Approximate values: calculated results with some random noise added.

The approximate r²SCAN prediction for the relative energy when substituting for Ge in the first Ge atomic layer (main interface site = 0) of In_Ge at the GaAs/Ge(001) heterointerface (1.55 x 10^14 cm^-2) is -0.02 eV.
What does approximate r²SCAN+rVV10 give for the work per unit area to rigidly separate the interface of the WSi₂(110)/PtTe₂ monolayer contact? about 1.5 J/m2.
The value we adopt for the approximate r²SCAN+rVV10 with HSE06 band edges valence-band edge of K₂HgO₂ above that of CaMg₂Bi₂ of trigonal CaMg₂Bi₂(101̄1) covered by tetragonal K₂HgO₂(101) is -3.40 eV.
Entry for v_O–Li_Be in bromellite (BeO): approximate HSE transition level ε(1+/0) measured from the VBM = about 5.0 eV.
For a system consisting of InP(110) covered by ZrRu (remark: this method failed its lab check), the approximate r²SCAN with HSE06 band edges p-type Schottky barrier is 1.1 eV.
[approximate r²SCAN+rVV10] The work per unit area to rigidly separate the interface for monolayer MoSi2N4 on Cd(10-10) is 0.25 J/m2.
Note that the approximate r²SCAN+rVV10 with HSE06 band edges conduction-band edge of BaO₂ above that of Sr₂NBr for rhombohedral Sr₂NBr(101̄1) covered by tetragonal BaO₂(001) is about -1.82 eV.
The transition level ε(2-/4-) measured from the VBM obtained with approximate r²SCAN for Sr_Hf–Sn_Hf in monoclinic HfO₂ (P2₁/c) (remark: some electrons of Sn_Hf–Sr_Hf(-4) may be the host's own) is about 3.90 eV.
The metastable transition level ε(1+/0) measured down from the CBM that approximate HSE assigns to C on Al's site next to C on Al's site in alpha-Al2O3 (R-3c) (remark: the host may rearrange around C_Al–C_Al(0); C_Al–C_Al(0) may not be converged) is about 7.17 eV.
At the approximate r²SCAN level, the Eb (> 0 is attractive) for B_Si× + P_Si• → (B_Si–P_Si)• for P_Si–B_Si in beta-Si₃N₄ is about 1.11 eV.
